Output of a DFT surrogate for known or invented materials:

ML-r2SCAN with HSE06 band edges run on Mg2V2O7 (space group P-1), B on O's site, in the growth that favours it most (remark: further charges may be stable) finished: defect formation energy at mid-gap = 3.5 eV